Estimates, from a fitted model

For each compound: ML-estimated linear coefficient of thermal expansion [10⁻⁶/K]; ML-estimated atomic volume Ω [Å³ per atom]; ML-estimated hardness [GPa]
KGa(WO4)2 13, 16.49, 5.0
Ba0.35Sr0.65MnO3 11, 12.24, 7.2
Hf0.94Nb0.06C0.94 7.2, 12.77, 27.8
ScNa(WO4)2 10, 11.86, 5.5
Ni3Ga2(TiO4)3 9, 10.30, 10.9
TlPtF6 22, 14.54, 2.16
Ni0.28Mg0.72O (Fm-3m) 12, 9.28, 8.1
Dy2Hf2Se7 11, 24.5, 2.92